Estimated by a model fitted to DFT

| formula | space group | case | theory | remark | result |
|---|---|---|---|---|---|
| bixbyite In2O3 | - | Mn at an In site beside C in place of one In atom | ML-HSE06 | - | defect-pair binding energy for C_In(+1) + Mn_In(0) → C_In–Mn_In(+1) 0.45 eV |
| wurtzite GaN | - | Y at a site normally held by Ga immediately neighbouring the C-on-Ga substitution | surrogate HSE06 | - | binding energy associated with C_Ga(+1) + Y_Ga(0) + e⁻ → C_Ga–Y_Ga(0) 0.75 eV |
| bulk 2H-WSe2 | - | Ta at a site normally held by W and a single Al atom replacing W side by side | ML-predicted HSE06 | - | fixed-charge binding energy (q = -2) -0.46 eV |
| α-Al2O3 | - | Ge_Al-Cu_i pair | ML-estimated HSE06 | - | binding energy (positive if they attract) (Ge_Al(-1) + Cu_i(-1) → Ge_Al–Cu_i(-2)) 1.55 eV |
| fluorite CeO2 | - | first-neighbour pair formed by one Na atom in an interstitial position and O on the Ce sublattice | surrogate HSE06 | - | binding energy (positive if they attract) (O_Ce(+3) + Na_i(+1) → O_Ce–Na_i(+4)) 0.37 eV |
| silicon | - | Li_i interstitial beside nitrogen at a silicon site | ML-predicted HSE06 | - | binding energy (positive if they attract) (N_Si(0) + Li_i(+1) → N_Si–Li_i(+1)) 0.31 eV |
| monoclinic HfO2 | P21/c | P on Hf's site next to interstitial N | estimated HSE06 | shallow levels aren't counted | +2/0 thermodynamic level (from VBM) 2.3 eV |
| quartz (SiO2) | P3221 | Cr_i defect paired with one Ag atom in place of a host Si atom at nearest-neighbour distance | ML-HSE06 | shallow levels aren't counted | location of ε(-1/-2) above the valence band edge 4.83 eV |
| wurtzite ZnO | - | Se_O-Zr_Zn pair | ML-predicted HSE06 | - | binding energy, neutral complex from neutral partners -0.12 eV |
| 4H-SiC | - | Be replacing a Si atom paired with a Fe_Si substitution | ML-HSE06 | - | binding energy (attraction positive) for Be_Si(0) + Fe_Si(+1) → Be_Si–Fe_Si(+1) 0.63 eV |
| zinc-blende ZnS | F-43m | Si in place of one Zn atom beside Al at a Zn site | ML-HSE06 | - | binding energy of the neutral pair 0.23 eV |
| bulk 2H-MoS2 | - | first-neighbour pair formed by an interstitial F atom and the Cl_S substitutional defect | ML-HSE06 | - | stabilization energy of the pair in Cl_S(0) + F_i(-1) → Cl_S–F_i(-1) 0.26 eV |
| Ta | Im-3m | Mg substituting Ta and migrating via a Ta vacancy, bcc | ML-predicted r2SCAN | - | kinetic barrier to long-range diffusion 0.77 eV |
| zinc-blende ZnSe | - | As_i with charge +3 | ML-r2SCAN | - | rate-limiting migration barrier 1.07 eV |
| diamond | - | complex of sulfur substituting for carbon and a copper interstitial | surrogate HSE06 | shallow levels aren't counted | +1/0 ionization level above the VBM 3.61 eV |
| wurtzite AlN | - | 1NN complex of Te at a site normally held by N with the O interstitial | surrogate HSE06 | shallow levels aren't counted | position of the +1/-1 level above the VBM 2.63 eV |